Surrogate-model predictions

estimated HSE06 run on HfO2 (space group Pca21), B on Hf's site next to Y on Hf's site finished: binding energy for B_{Hf} (q = -1) + Y_{Hf} (q = -1) ⇌ (B_{Hf}-Y_{Hf}) (q = -2) (isolated defects minus complex) = 0.23 eV